Q: What does ML-r2SCAN+rVV10 give for Ba2Zn2Ir (Cmce)?
A: The localized surface plasmon resonance quality factor −ε1/ε2 at 633 nm is 0.07.